Machine-learning estimates, not calculations

1. hafnium silicate (HfSiO₄) (space group I4₁/amd), Mn interstitial migration, zircon-type, +1 charge state: ML-estimated r2SCAN migration barrier 0.59 eV
2. A-lanthanum oxide, C-W pair (CO–WLa): ML-predicted HSE06 (remark: shallow levels aren't counted) (-/0) level relative to the valence band maximum 3.54 eV
3. ruthenium (Ru) (space group P6₃/mmc), diffusion of the B_Ru-V_Ru complex, hcp: ML-predicted r2SCAN migration barrier 1.59 eV
4. disilicon dinitride oxide (Si₂N₂O) (space group Cmc2₁), Al-W pair (AlSi–WSi): ML-predicted HSE06 (remark: shallow levels aren't counted) (-/0) level relative to the valence band maximum 3.7 eV
5. tungsten (W) (space group Im-3m), diffusion of the Sb_W-V_W complex, bcc: ML-predicted r2SCAN migration barrier 2.28 eV
6. β-Ga2O3 (space group C2/m), W on Ga's site next to interstitial O: surrogate HSE06 binding energy of the complex for (W_Ga-Oᵢ)⁰ from W_Ga⁰ + Oᵢ⁰ (energy cost of separating the pair) 2.03 eV
7. wurtzite AlN (space group P63mc), As on N's site next to C on N's site: surrogate HSE06 (remark: shallow levels aren't counted) (3+/4+) level relative to the valence band maximum 0.09 eV
8. theta-Al2O3 (space group C2/m), Hf on Al's site next to interstitial Be: surrogate HSE06 (remark: shallow levels aren't counted) (-/0) level relative to the valence band maximum 5.81 eV
9. zinc selenide (ZnSe) (space group F-43m), diffusion of the I_Se-V_Se complex, zinc-blende, +3 charge state: ML-r2SCAN migration barrier 1.71 eV
10. wurtzite BeO (space group P63mc), Ge on Be's site next to Te on O's site: ML-predicted HSE06 binding energy of the complex for (Ge_Be-Te_O)⁴⁻ from Ge_Be²⁻ + Te_O²⁻ (energy cost of separating the pair) 0.78 eV
11. HZO (HfZrO₄) (space group Pc), Sr-vacancy pair (SrHf–VZr), atomically ordered alloy: ML-HSE06 binding energy of the complex for (Sr_Hf-V_Zr)⁰ from Sr_Hf⁰ + V_Zr⁰ (energy cost of separating the pair) 1.81 eV
12. low quartz (silica), Br-Ga pair (BrO–GaSi): estimated HSE06 binding energy of the complex for (Br_O-Ga_Si)⁺ from Br_O⁺ + Ga_Si⁰ (energy cost of separating the pair) 1.38 eV
13. bixbyite In2O3 (space group Ia-3), Ti on In's site next to interstitial In: ML-HSE06 binding energy of the complex for (Ti_In-Inᵢ)⁴⁺ from Ti_In⁺ + Inᵢ³⁺ (energy cost of separating the pair) -0.62 eV
14. diamond-cubic germanium, Si-Ni pair (Si_Ge–Niᵢ): ML-estimated HSE06 binding energy of the complex for n-type limit, E_F = E_c (energy cost of separating the pair) 0.1 eV
15. c-boron nitride, La-Mg pair (LaB–MgB): estimated HSE06 (remark: shallow levels aren't counted) (0/+) level relative to the valence band maximum 0.86 eV
16. cuprous oxide (Cu₂O) (space group Pn-3m), Si interstitial migration, cuprite, +2 charge state: estimated r2SCAN migration barrier 0.7 eV
17. 4H-silicon carbide, P incorporated on the C sublattice next to interstitial vanadium: ML-estimated HSE06 binding energy of the complex for (P_C-vanadiumᵢ)⁺ from P_C⁺ + vanadiumᵢ⁰ (energy cost of separating the pair) 0.28 eV
18. monoclinic ZrO2 (space group P21/c), W on Zr's site next to interstitial N: surrogate HSE06 binding energy of the complex for neutral pair from neutral constituents (energy cost of separating the pair) 2.14 eV
19. silicon nitride (Si₃N₄) (space group P6₃/m), S interstitial migration, β-phase, +2 charge state: surrogate HSE06 migration barrier 0.72 eV
20. HfO2 (space group Pca21), Ru migration by the interstitial mechanism, polar orthorhombic, charge +2: ML-r2SCAN migration barrier 3.28 eV
21. CuAu-type InGaAs₂, F-La pair (FAs–LaIn), atomically ordered alloy: ML-predicted HSE06 binding energy of the complex for neutral pair from neutral constituents (energy cost of separating the pair) 0.99 eV
22. zircon (ZrSiO₄), Ag-Mg pair (AgSi–MgSi): estimated HSE06 binding energy of the complex for p-type limit, E_F = E_v (energy cost of separating the pair) 0.37 eV
23. tetragonal rutile tin dioxide, Cl-O pair (Clᵢ–Oᵢ): ML-HSE06 (remark: shallow levels aren't counted) (-/+) level's depth below the conduction band minimum 0.82 eV
24. calcium fluoride (CaF₂) (space group Fm-3m), Pd interstitial migration, fluorite-type, +2 charge state: ML-predicted r2SCAN migration barrier 2.15 eV